- a-Ti0.44Hf0.36Pb0.2O1.8: ML-r2SCAN+rVV10 (remark: a learned potential made the glass) Young's modulus of elasticity 97 GPa
- a-Sn0.55P0.4Ga0.05O2.17: ML-r2SCAN+rVV10 (remark: a learned potential made the glass) Young's modulus of elasticity 79 GPa
- amorphous Al71Sc29 oxynitride with 43% N: ML-r2SCAN+rVV10 (remark: a learned potential made the glass) Young's modulus of elasticity 169 GPa
- a-La0.58K0.42O1.08: ML-r2SCAN+rVV10 (remark: a learned potential made the glass) Young's modulus of elasticity 48 GPa
- amorphous zinc indium gallium oxide (In/(Zn+In+Ga) = 0.32, Ga/(Zn+In+Ga) = 0.08): ML-r2SCAN+rVV10 (remark: a learned potential made the glass) Young's modulus of elasticity 99 GPa
- a-Si0.6Ge0.34Sn0.06: ML-r2SCAN+rVV10 (remark: a learned potential made the glass) Young's modulus of elasticity 95 GPa
- a-Se0.73Ge0.21Sn0.06: ML-r2SCAN+rVV10 (remark: a learned potential made the glass) Young's modulus of elasticity 14 GPa
- a-La0.4Si0.33Al0.27O1.66: ML-r2SCAN+rVV10 (remark: a learned potential made the glass) Young's modulus of elasticity 83 GPa
- a-P0.42Zr0.31B0.27O2.08: ML-r2SCAN+rVV10 (remark: a learned potential made the glass) Young's modulus of elasticity 62 GPa
- amorphous N80Hf20 oxide: ML-r2SCAN+rVV10 (remark: a learned potential made the glass) Young's modulus of elasticity 47 GPa
- W0.57Fe0.43 metallic glass: ML-r2SCAN (remark: a learned potential made the glass; the modulus is about 15% above a fully relaxed glass's) Young's modulus of elasticity 191 GPa
- a-Si0.53Se0.39Sc0.08: ML-r2SCAN+rVV10 (remark: a learned potential made the glass) Young's modulus of elasticity 48 GPa
- a-In0.37Ge0.31Sn0.32O1.81: ML-r2SCAN+rVV10 (remark: a learned potential made the glass) Young's modulus of elasticity 103 GPa
- a-In0.41Al0.3Sn0.29O1.65: ML-r2SCAN+rVV10 (remark: a learned potential made the glass) Young's modulus of elasticity 124 GPa
- W0.51Cu0.49 metallic glass: ML-r2SCAN (remark: a learned potential made the glass; the modulus is about 15% above a fully relaxed glass's) Young's modulus of elasticity 152 GPa
- a-Te0.57Al0.3Hf0.13O1.85: ML-r2SCAN+rVV10 (remark: a learned potential made the glass) Young's modulus of elasticity 64 GPa
- amorphous P25As9S51Te15: ML-r2SCAN+rVV10 (remark: a learned potential made the glass) Young's modulus of elasticity 15 GPa
- a-N0.45Cu0.19C0.19H0.17 (density 2.239 g/cm³): ML-r2SCAN+rVV10 (remark: a learned potential made the glass) Young's modulus of elasticity 102 GPa
- amorphous La89Hf11 oxynitride with 50% N: ML-r2SCAN+rVV10 (remark: a learned potential made the glass) Young's modulus of elasticity 71 GPa
- a-Sn0.66Zr0.22Ta0.12O2.06: ML-r2SCAN+rVV10 (remark: a learned potential made the glass) Young's modulus of elasticity 126 GPa
- a-K0.46Si0.33Cu0.17H0.04 (density 2.179 g/cm³): ML-r2SCAN+rVV10 (remark: a learned potential made the glass) Young's modulus of elasticity 29 GPa
- amorphous Ni88B12 oxynitride with 49% N: ML-r2SCAN+rVV10 (remark: a learned potential made the glass) Young's modulus of elasticity 104 GPa
- a-Hf0.34Al0.32Ta0.18Ti0.16O1.93: ML-r2SCAN+rVV10 (remark: a learned potential made the glass) Young's modulus of elasticity 135 GPa
- a-Zr0.82Ti0.1Nb0.08Ox: ML-r2SCAN+rVV10 (remark: a learned potential made the glass) Young's modulus of elasticity 135 GPa
- amorphous hafnium lanthanum oxynitride (Hf0.68La0.32O1.479N0.241): ML-r2SCAN+rVV10 (remark: a learned potential made the glass) Young's modulus of elasticity 119 GPa
- a-Se0.52Ga0.42Ti0.06: ML-r2SCAN+rVV10 (remark: a learned potential made the glass) Young's modulus of elasticity 46 GPa
- a-Si0.51Te0.34S0.15: ML-r2SCAN+rVV10 (remark: a learned potential made the glass) Young's modulus of elasticity 32 GPa
- a-Sn0.5In0.45Si0.05O1.78: ML-r2SCAN+rVV10 (remark: a learned potential made the glass) Young's modulus of elasticity 116 GPa
- a-Se0.39Te0.39Ga0.14As0.08: ML-r2SCAN+rVV10 (remark: a learned potential made the glass) Young's modulus of elasticity 20 GPa
- a-Lu0.44As0.23Ge0.2P0.13: ML-r2SCAN+rVV10 (remark: a learned potential made the glass) Young's modulus of elasticity 74 GPa
- Ta0.68Si0.21La0.11 metallic glass: ML-r2SCAN (remark: a learned potential made the glass; the modulus is about 15% above a fully relaxed glass's) Young's modulus of elasticity 125 GPa
- a-Ti0.87Li0.08Al0.05Ox: ML-r2SCAN+rVV10 (remark: a learned potential made the glass) Young's modulus of elasticity 122 GPa